ML estimates.

Calculations on In1 La1 Ru2 (101) in P4/mmm, tetragonal with ML-r²SCAN yield a WF of 3.29 eV.
Calculations on O13 Pb1 Zn12 in I4/m, tetragonal with ML-HSE06 yield an estimated E_gap of 2.02 eV.
Calculations on a PtBi contact on Si(111), with segregated Er with ML-r²SCAN with HSE06 band edges (remark: this method failed a lab check; 4f levels left out) yield an electron barrier height of 0.53 eV.
With ML-r²SCAN, we obtain for Ba3 O4 Zn1 (11-20) in R-3c, rhombohedral (from the bulk band edges) an ionization energy of 2.96 eV.